Note: every value here is a machine-learned estimate of the named method's result; none was calculated or measured. Some random noise has been added.

The bulk-to-interface segregation energy for the Sn_Si substitutional defect at the buried interface of Hf3Si2-covered Si(111) (remark: an idealized interface), according to ML-predicted r2SCAN, is -0.52 eV.
Density functional theory with ML-predicted r2SCAN puts the energy of segregation (dopant at the optimal interface site minus dopant in the semiconductor) for the Mn_i defect where LaZn (relaxed from COD 9008827) meets Si(001) (remark: an idealized interface) at -1.6 eV.
Q: What is the ML-predicted r2SCAN segregation energy per dopant atom for a single C atom replacing Ge at the buried interface of Hf2Si (CuAl2 type)-covered Ge(001) (remark: an idealized interface)? A: -1.7 eV.
The value we adopt for the ML-predicted r2SCAN segregation energy per atom (most stable interface position minus a position inside the semiconductor) of substitutional In on the Si site at the interface of VGe2 (CrSi2 type) on Si(110) (remark: an idealized interface) is -1.5 eV.
With exchange and correlation described by ML-predicted r2SCAN, the energy of segregation (dopant at the optimal interface site minus dopant in the semiconductor) for a single Cl interstitial sitting between the YGe film and the Ge(001) surface (remark: an idealized interface) is about -3.35 eV.
Based on ML-predicted r2SCAN, the segregation energy for an extra Fe atom between lattice sites at an interface site in the amorphous ZrO1.71N0.19/SiGe3(001) stack (remark: an idealized interface; a learned potential made the glass) is estimated at -0.75 eV.
The short answer is that the ML-predicted r2SCAN best-site segregation energy (interface minus semiconductor interior) for Ge substituting for Si at the buried interface of WGe2-covered Si(110) (remark: an idealized interface) is 0.0 eV.
